Surrogate-model predictions

We ran surrogate r2SCAN+rVV10 on TiSi2(001) [Cmcm] covered by cubic Mo3Al2C(100) and found that its interfacial work of separation is 3.45 J/m^2.
When cubic YPt2(100) covered by tetragonal NbP(001) is calculated with surrogate r2SCAN+rVV10, the interfacial work of separation is 3.48 J/m^2.
When a film of Fe(110) on NbB(111) (CrB structure) is calculated with surrogate r2SCAN+rVV10 (remark: this method has passed no lab check, and failed one on pairs that react), the interfacial work of separation is 4.55 J/m^2.
When P4/mbm Nb3Si2(100) on Pnma Ca2SiO4(100) is calculated with surrogate r2SCAN+rVV10 (remark: this method failed a lab check: work of separation), the interfacial work of separation is 1.77 J/m^2.
When P213 PdGa(110) on I4/mcm Nb5Si3(100) is calculated with surrogate r2SCAN+rVV10, the interfacial work of separation is 3.44 J/m^2.
We ran surrogate r2SCAN+rVV10 on Im-3m Nb(100) on Fm-3m Ir(100) and found that its interfacial work of separation is 5.93 J/m^2.
We ran surrogate r2SCAN+rVV10 on tetragonal Bi2MgO6(100) covered by tetragonal Nb4O5(100) (remark: this method failed a lab check: work of separation) and found that its interfacial work of separation is 5.38 J/m^2.
When cubic Nb3Pt(110) covered by cubic Ag(100) is calculated with surrogate r2SCAN+rVV10, the interfacial work of separation is 2.91 J/m^2.
We ran surrogate r2SCAN+rVV10 on Pm-3m ZrRu(110) on Cmcm CaTi2O4(010) and found that its interfacial work of separation is 2.85 J/m^2.
We ran surrogate r2SCAN+rVV10 on tetragonal ZnSb2O6(101) covered by rhombohedral CaCN2(01-12) and found that its interfacial work of separation is 1.12 J/m^2.
When P63/mmc Ti2GaC(0001) on R-3c LaAlO3(0001) is calculated with surrogate r2SCAN+rVV10 (remark: this method failed a lab check: work of separation), the interfacial work of separation is 2.02 J/m^2.
When cubic Cu(100) covered by cubic CoSi2(111) is calculated with surrogate r2SCAN+rVV10, the interfacial work of separation is 3.03 J/m^2.
When I4/mcm Nb5Ge3(101) on R-3m PdCoO2(0001) is calculated with surrogate r2SCAN+rVV10, the interfacial work of separation is 4.98 J/m^2.
When Pm-3m Ti3AlN(100) on I-43d Cu15Si4(100) is calculated with surrogate r2SCAN+rVV10, the interfacial work of separation is 3.11 J/m^2.
We ran surrogate r2SCAN+rVV10 on tetragonal Cu2ZnSnSe4(100) covered by cubic Ti3InN(100) (remark: this method failed a lab check: work of separation) and found that its interfacial work of separation is 2.6 J/m^2.
When orthorhombic Nb2C(011) covered by rhombohedral Ni3Se2(11-20) is calculated with surrogate r2SCAN+rVV10, the interfacial work of separation is 3.59 J/m^2.